Surrogate-model predictions

compound  space group  system  functional  remark  result
4H-SiC  P6₃mc  complex of N at an interstitial site and Ag substituting for Si (Nᵢ–Ag_Si)  estimated HSE06  shallow levels aren't counted  acceptor ionization energy (0/−) 1.24 eV
C  Fd-3m  vanadium (V, which isn't a vacancy) on C's site next to interstitial H  ML-estimated HSE06  -  binding energy of the complex for vanadium_C• + Hᵢ× → (vanadium_C-Hᵢ)• (energy released on pairing) 0.93 eV
monoclinic ZrO₂  P2₁/c  vacancy-mediated As diffusion on the Zr sublattice, 3- charge state  ML-r²SCAN  -  migration barrier 3.2 eV
zincblende BN  F4̄3m  vacancy-mediated Sr diffusion on the B sublattice, 4- charge state  estimated r²SCAN  -  migration barrier 3.67 eV